# Output of a DFT surrogate (not first-principles results)

Calculations on a CuAl(11-2) [C2/m]/LaYO$_3$(100) [Pnma] junction with ML-r2SCAN+rVV10 (remark: this method failed a lab check) yield a work of interfacial separation of 1.63 J m-2. With ML-r2SCAN+rVV10, we obtain for an YCo$_5$(0001) [P6/mmm]/NaH(100) [Fm-3m] junction, coincidence cell 2 (remark: this method failed a lab check) a work of interfacial separation of 1.21 J m-2. With ML-r2SCAN+rVV10, we obtain for a BaHBr(001) [P4/nmm]/SrMg$_2$Sb$_2$(10-11) [P-3m1] junction (remark: this method failed a lab check) a work of interfacial separation of 0.37 J m-2. Calculations on Pm-3m ScPt3(110) on C2/c Nb2O5(100), fit 2 with ML-r2SCAN+rVV10 (remark: this method failed a lab check) yield a work of interfacial separation of 1.64 J m-2.